To the reader: each result here is what a machine-learned model estimates the named functional would give, not a calculation or measurement. Some random noise has been added.

Modelling Bi on the Si sublattice at the interface between ZrGe (FeB type) and Si(111) (remark: an idealized interface) with ML-predicted DFT-r2SCAN, one finds that the interfacial dopant segregation energy is -1.1 eV.
The value we adopt for the ML-predicted DFT-HSE06 complex binding energy for neutral defects (positive means attraction) of the Cl-Te pair (Cl_{Ge}–Te_{Ge}) in Ge is about 2.00 eV.
The neutral complex binding energy for the Ti adatom paired with a single Al atom replacing Te at nearest-neighbour distance in ML MoTe2, according to ML-predicted DFT-HSE06, is 0.9 eV.
Evaluating the interfacial dopant segregation energy for an interstitial Na atom at the interface between Ga and Si(001) (remark: an idealized interface) with ML-predicted DFT-r2SCAN gives -1.98 eV.
The value we adopt for the ML-predicted DFT-HSE06 binding energy (positive if they attract) (between neutral defects) of Bi on Si's site next to Pd on Ge's site in zinc-blende SiGe (F-43m, an ordered alloy) is about 1.5 eV.
Turning to an interstitial Fe atom bound to the dopant-decorated vacancy Al3V in diamond cubic Si (No. 227), the ML-predicted DFT-HSE06 trap binding energy (last interstitial only, all species neutral, positive if trapped) amounts to 2.00 eV.
System: Re(0001) on baddeleyite-type ZrO2(-111) with 8.3 H atoms per square nanometre where the two meet (remark: this method failed a lab check: a work of adhesion's change between two substrates); functional: ML-predicted r2SCAN+rVV10; impurity-modified work of separation: 0.83 J m⁻².
The short answer is that the ML-predicted DFT-HSE06 binding energy (positive if they attract) (between neutral defects) for a complex of substitutional As and interstitial Hf (As_Si–Hfᵢ) in Si-I is about 0.8 eV.
[ML-predicted DFT-HSE06] The binding energy (positive if they attract) (between neutral defects) for a complex of hydrogen at the oxygen position and an oxygen-site vacancy in zircon-type ZrSiO₄ is 1.77 eV.
The ML-predicted DFT-HSE06 binding energy Eb (isolated defects minus complex) for neutral defects for a S interstitial adjacent to Sb on a lattice site (S(i)–Sb(Ge)) in Ge is about 0.7 eV.
What does ML-predicted DFT-r2SCAN give for the impurity-modified work of separation of Na(110) on BaO(001) with 13.1 F atoms per square nanometre where the two meet (remark: not checked against measurements)? about 0.7 J m⁻².
If you need the best-site segregation energy (interface minus semiconductor interior) for the Sn_Si substitutional defect at the Pb/Si(111) interface (remark: an idealized interface), ML-predicted DFT-r2SCAN gives about -0.29 eV.
The ML-predicted r2SCAN+rVV10 work of separation (relaxed, with the impurity staying on whichever surface gives the lower energy) for the Hf(0001)/CoSi(001) boundary decorated with an amount of Mg equivalent to 1.67 ML (remark: this method has passed no lab check, and failed one on pairs that react) is about 2.9 J m⁻².
Our ML-predicted DFT-r2SCAN estimate of the best-site segregation energy (interface minus semiconductor interior) for one Au atom in an interstitial position at the interface of Bi on Si(001) (remark: an idealized interface) is -2.0 eV.
Evaluating the binding energy for neutral defects (energy released on pairing) for P on O's site next to Zr on Sc's site in cubic Sc2O3 (Ia-3) with ML-predicted DFT-HSE06 gives 3.0 eV.
